Estimates, from a fitted model

compound | ML-estimated enthalpy of formation from the elements [eV/atom]
Si₃Ag₂₄Sb₂Se₂₁ -0.22
Si₂P₂O -1.02
MgSi (magnesium silicide) -0.10
Si₀.₉₆Hf₀.₀₄N₀.₉₃₅ -1.18
ZnGe₃ (zinc germanide) 0.03
Na₂Li₆Tl₂C₃O₁₃ -1.80
Na₄LaO₅ (sodium lanthanum oxide) -2.03
Fe₂P₃ (iron phosphide) -0.46
PtBr₄ (platinum bromide) -0.36
Na₂TbOF₃ -3.42
Er₂FeBr₈ (erbium iron bromide) -1.73
Eu₂S₃ (europium sulfide) -2.18
La-Gd-Pd-Rh compound LaGdPd₄Rh₅ -0.49
MnNbSe₂ (manganese niobium selenide) -0.89
Sb₂S₅ -0.21
ZrFe -0.19
V₂S₅ (vanadium sulfide) -0.83
ZnSb₂ (zinc antimonide) -0.12
InAg(WS₄)₂ -0.51
Co₂BSi -0.39
Cs₄Ho₃BeF₁₅ (cesium holmium beryllium fluoride) -3.83
Na₃WO₃ (sodium tungsten oxide) -1.79
LiCs₂I₃ (lithium cesium iodide) -1.68
Tb₅P₃ (terbium phosphide) -1.42
Cu2Si -0.06
TmHO -2.54
Fe-Au compound Fe₁₃Au 0.05
Rb₂TeO₄ -1.64
Sb₃S₄ -0.29
TbSbO₄ -2.68
Nd-Pt compound Nd₅Pt₃ -0.94
CsGaBr₄ (cesium gallium bromide) -1.50